Surrogate-model predictions

anatase TiO2, complex of Ge replacing a Ti atom and a vacancy on the O site
functional: estimated HSE06
pair binding energy at total charge +2: 0.21 eV

diamond-cubic Ge (Fd-3m), P_Ge-S_Ge pair
functional: estimated HSE06
binding energy with pair and constituents neutral: 0.92 eV

zircon-type HfSiO4, nearest-neighbour pair of P substituting for O and La substituting for Hf
functional: estimated HSE06
binding energy (positive if they attract) (La_Hf(-1) + P_O(+7) → La_Hf–P_O(+6)): 2.57 eV

wurtzite GaN (P63mc), interstitial Cl atom immediately neighbouring the Fe interstitial
functional: estimated HSE06
charge-conserving binding energy for Cl_i(-1) + Fe_i(+1) → Cl_i–Fe_i(0): 1.13 eV

rutile GeO2 (P42/mnm), Ga occupying one Ge site and the K_i defect on neighbouring sites
functional: surrogate HSE06
binding energy for all-neutral constituents: 4.05 eV

Si-I, S on Si's site next to interstitial F
functional: estimated HSE06
binding energy (positive if they attract) (S_Si(0) + F_i(+1) → S_Si–F_i(+1)): 1.86 eV

bixbyite In2O3 (Ia-3), C_O-V_In complex
functional: ML-HSE06
binding energy of the complex formed via C_O(+2) + v_In(0) → C_O–v_In(+2): 6.47 eV

α-quartz SiO2, Be on Si's site next to Mg on Si's site
functional: ML-estimated HSE06
binding energy (positive if they attract) (Be_Si(-1) + Mg_Si(-2) → Be_Si–Mg_Si(-3)): -0.77 eV

wurtzite BeO (P63mc), complex of the Cl interstitial and the Mg_Be substitutional defect at nearest-neighbour separation
functional: ML-predicted HSE06
binding energy with pair and constituents neutral: 0.72 eV

baddeleyite (ZrO2), nearest-neighbour configuration of Fe on the Zr sublattice and the As-on-O substitution
functional: ML-predicted HSE06
energy released by the reaction As_O(+5) + Fe_Zr(+1) → As_O–Fe_Zr(+6): 1.82 eV

MgO (Fm-3m), Hf on Mg's site next to interstitial Cu
functional: surrogate HSE06
binding energy in the neutral charge state: 1.55 eV

4H-SiC, Ta on Si's site next to interstitial F
functional: ML-estimated HSE06
pair binding energy for a Fermi level at the valence band's top: 0.53 eV

wurtzite AlN, V_N-Cl_i complex
functional: ML-estimated HSE06
neutral-state association energy: 3.43 eV

β-Si3N4, nearest-neighbour configuration of Hf substituting for Si and substitutional P on the N site
functional: surrogate HSE06
equilibrium binding energy at mid-gap: -0.22 eV

hexagonal BN, nearest-neighbour configuration of substitutional Al on the B site and Ta occupying one B site
functional: ML-HSE06
binding energy (positive if they attract) (Al_B(0) + Ta_B(0) → Al_B–Ta_B(0)): 0.7 eV

polar orthorhombic HfO2, oxygen vacancy paired with interstitial manganese
functional: ML-estimated HSE06
binding energy (attraction positive) for v_O(-2) + Mn_i(-2) → v_O–Mn_i(-4): 0.92 eV